Learned estimates of DFT results for real and hypothetical materials

Task: estimate the ML-r2SCAN with HSE06's shift result for amorphous Hf63Si25Zr12 oxide (remark: a learned potential made the glass; this method failed a lab check).
Answer: predicted Tauc gap energy E_T 5.56 eV